Estimated by a model fitted to DFT

{"formula": "4H-silicon carbide", "sg": "P6_3mc", "case": "v_C-mediated Fe_C diffusion, triply positive", "xc": "surrogate r²SCAN", "migration barrier [eV]": 5.18}
{"formula": "tetragonal zirconia", "sg": "P4_2/nmc", "case": "interstitial vanadium diffusion, net charge +5", "xc": "estimated r²SCAN", "migration barrier [eV]": 2.15}
{"formula": "θ-alumina", "sg": "C2/m", "case": "interstitial Cr diffusion, singly positive", "xc": "estimated r²SCAN", "migration barrier [eV]": 0.41}